Output of a DFT surrogate for real and hypothetical materials.

amorphous SiO2/HfO2 with an oxide layer of 50% La and 50% Na by ML-DFT-r2SCAN (remark: a learned potential made the glass; this method failed a lab check; the HfO2 is largely crystalline) => Vth shift -1.200 V
amorphous SiO2/HfO2 with an oxide layer of 75% Yb and 25% Tl by ML-DFT-r2SCAN (remark: a learned potential made the glass; this method failed a lab check; the HfO2 is largely crystalline) => Vth shift -0.493 V
amorphous SiO2/HfO2 interface modified by an oxide layer of 75 at.% Ba and 25 at.% Zr on a cation basis by ML-DFT-r2SCAN (remark: a learned potential made the glass; this method failed a lab check; the HfO2 is largely crystalline) => Vth shift -1.134 V
amorphous SiO2/HfO2 interface modified by an oxide layer of 75 at.% B and 25 at.% Pm on a cation basis by ML-DFT-r2SCAN (remark: a learned potential made the glass; this method failed a lab check; the HfO2 is largely crystalline) => Vth shift -0.295 V
amorphous SiO2/HfO2 interface modified by an oxide layer of 75 at.% Ra and 25 at.% Y on a cation basis by ML-DFT-r2SCAN (remark: a learned potential made the glass; this method failed a lab check; the HfO2 is largely crystalline) => Vth shift -0.968 V
amorphous SiO2/HfO2 interface modified by an oxide layer of 50 at.% Pr and 50 at.% Ta on a cation basis by ML-DFT-r2SCAN (remark: a learned potential made the glass; this method failed a lab check; the HfO2 is largely crystalline) => Vth shift -0.326 V
SiO2/HfO2 (amorphous, oxide dipole layer with Ca/Zr = 50/50, Ca + Zr dose: 10.9×10¹⁴ atoms/cm²) by ML-DFT-r2SCAN (remark: a learned potential made the glass; this method failed a lab check; the HfO2 is largely crystalline) => Vth shift -0.494 V
amorphous SiO2/HfO2 interface modified by an oxide layer of 75 at.% Mo and 25 at.% B on a cation basis by ML-DFT-r2SCAN (remark: a learned potential made the glass; this method failed a lab check; the HfO2 is largely crystalline) => Vth shift -0.229 V